Please note that all values here are machine-learned estimates of the indicated method's results, not actual calculations or measurements. Some random noise has been added.

Surrogate r2SCAN puts the relaxed film-substrate work of separation for In(101) deposited over a sheet density of 8.2e14 H atoms per cm² on Al-ended Ta2AlC(0001) (211 MAX structure) (remark: not checked against measurements) at about 0.7 J/m2.
The predicted separation energy per unit area (after relaxation, impurity kept on the side that minimizes the energy) for the Cr(110)/rock salt-type VN(110) stack with S at a dose of 4.2e14 cm^-2 between the layers (remark: not checked against measurements), using surrogate r2SCAN, is 1.32 J/m².
Next is the interface between Ru(0001) and PbO(001) (litharge structure) containing an amount of O equivalent to 1/3 ML (remark: this method failed a lab check: a work of adhesion's change between two substrates), where surrogate r2SCAN+rVV10 puts the relaxed adhesion energy (work per area to split the interface, minimized over which surface keeps the impurity) at 0.9 J/m².
Surrogate r2SCAN | the NiAl(110)/VSi2(11-21) (C40 structure) boundary decorated with Ti at 9.5 atoms per nm² (remark: not checked against measurements) | relaxed work of separation (cost per unit area of detaching the film, with the impurity on the more favourable face) | 2.96 J/m²
When WO3(010) (monoclinic tungsten trioxide structure) coated with CuPd(110), with Ti at 0.44 monolayer coverage at the boundary (remark: not checked against measurements) is treated with surrogate r2SCAN, the relaxed adhesion energy (work per area to split the interface, minimized over which surface keeps the impurity) is 2.5 J/m2.
Surrogate r2SCAN+rVV10 predicts the relaxed work of separation for Ni2Si(100) (Co2Si structure) coated with Mo(110), with Zr at 0.64 monolayer coverage at the boundary (remark: this method has passed no lab check, and failed one on pairs that react) to be 4.7 J/m2.
At the surrogate r2SCAN+rVV10 level, the work of adhesion (energy per area to part the interface into relaxed surfaces, leaving the impurity where the energy is lower) for the Ni(001)/HfO2(001) (baddeleyite structure) stack with S at an areal density of 13.3 nm^-2 between the layers (remark: this method failed a lab check: a work of adhesion's change between two substrates) is 0.4 J/m².
At the surrogate r2SCAN level, the impurity-modified work of separation for a film of NiAl(110) on C49-type HfSi2(101) with Cl at a coverage of 0.29 ML at the interface (remark: not checked against measurements) is 0.3 J/m².
Modelling the Ag(001)/rock salt-type ZrN(001) junction incorporating a sheet density of 8.6e14 C atoms per cm² (remark: not checked against measurements) with surrogate r2SCAN, one finds that the work of separation is 1.02 J/m2.
Surrogate r2SCAN puts the relaxed adhesion energy (work per area to split the interface, minimized over which surface keeps the impurity) for the interface between Ag(001) and ZrO2(001) (tetragonal zirconia structure) containing C at an areal density of 6.2 nm^-2 (remark: not checked against measurements) at about 0.3 J/m².
Going by surrogate r2SCAN, the relaxed film-substrate work of separation for the Ir(111)/TiO2(101) (rutile structure) stack with an amount of Zr equivalent to 1/2 ML between the layers (remark: not checked against measurements) should be 2.84 J/m2.
Based on surrogate r2SCAN+rVV10, the film-substrate work of separation (including relaxation, with the impurity remaining on the surface where it is more stable) for an overlayer of Ni(001) on delafossite-type PdCoO2(01-12) with 9.4 O atoms per square nanometre at the buried interface (remark: this method has passed no lab check, and failed one on pairs that react) is estimated at about 1.82 J/m².
In this work, the interfacial work of separation (both surfaces relaxed, impurity retained by the one that binds it more strongly) for SiO2(001) (α-cristobalite structure) covered first with an amount of Si equivalent to 3/4 ML and then with Ag(111) (remark: not checked against measurements) at the surrogate r2SCAN level is 1.4 J/m2.
The surrogate r2SCAN+rVV10 value of the work of separation after relaxation for Ni(111) bonded to Ga2O3(0001) (corundum structure) with P at an areal density of 4.7 nm^-2 in between (remark: this method failed a lab check: a work of adhesion's change between two substrates) is about 1.3 J/m².
Question: For Bi(0001)/A-type sesquioxide-type La2O3(0001) with 7.5e14 atoms/cm² of C between film and substrate (remark: not checked against measurements), what is the relaxed work of separation (impurity left on the energetically preferred surface) in surrogate r2SCAN? Answer: 0.01 J/m2.
In surrogate r2SCAN+rVV10, the film-substrate work of separation (including relaxation, with the impurity remaining on the surface where it is more stable) associated with Pt(111) bonded to orthorhombic perovskite-type LaInO3(001) with 1.0e15 atoms/cm² of S in between (remark: this method failed a lab check: a work of adhesion's change between two substrates) is 0.8 J/m2.
Surrogate r2SCAN predicts the relaxed work of separation (impurity left on the energetically preferred surface) for a layer of Cu(001) on a substrate of SnO(001) (litharge structure) with H at an areal density of 13.9 nm^-2 sandwiched between them (remark: not checked against measurements) to be 0.1 J/m2.
For a system consisting of Os(0001) on Pd2Si(11-21) (Fe2P structure) with 13.2 atoms of N per square nanometre trapped beneath the film (remark: not checked against measurements), the surrogate r2SCAN interfacial work of separation is 1.77 J/m².
